Values estimated by a neural network for real and hypothetical materials (not calculations).

Mn2CoSnC [C2/m, No. 12] was studied in ML-r2SCAN (remark: without LO-TO splitting), where its top optical phonon equals 695 cm-1.
Na2PoF6 [P-31m, No. 162] was studied in ML-PBE0 (remark: without LO-TO splitting), where its top optical phonon equals 469 cm-1.
Within ML-r2SCAN, Li2MgHf2N4 [P3m1, No. 156] (remark: without LO-TO splitting) is found to have a top optical phonon of 716 cm-1.
La2InSbO7 [Imma, No. 74] was studied in ML-r2SCAN (remark: without LO-TO splitting), where its top optical phonon equals 721 cm-1.
BaNiTi2O6 [P4_2mc, No. 105] was studied in ML-r²SCAN+U (remark: without LO-TO splitting), where its top optical phonon equals 810 cm-1.
Within ML-r2SCAN, Pd2GaTe [P2_1/c, No. 14] (remark: without LO-TO splitting) is found to have a top optical phonon of 216 cm-1.
Cs4Sr9Ta2Tl14O35 [P1, No. 1] was studied in ML-r²SCAN0 (remark: without LO-TO splitting), where its top optical phonon equals 726 cm-1.
Within ML-r2SCAN, CeGeO4 [I4_1/amd, No. 141] (remark: without LO-TO splitting) is found to have a top optical phonon of 806 cm-1.
SrAu2S4 [I4_1/a, No. 88] was studied in ML-r²SCANh (remark: without LO-TO splitting), where its top optical phonon equals 382 cm-1.
Y2HfMnCu2S7 [Pn-3, No. 201] was studied in ML-r²SCAN+rVV10 (remark: without LO-TO splitting), where its top optical phonon equals 359 cm-1.
ordered Zn0.5Cd0.5GeP2 [I-4, No. 82] was studied in ML-HSEsol (remark: without LO-TO splitting), where its top optical phonon equals 402 cm-1.
MgZn2BeS4 [P-1, No. 2] was studied in ML-r²SCAN+rVV10 (remark: without LO-TO splitting), where its top optical phonon equals 524 cm-1.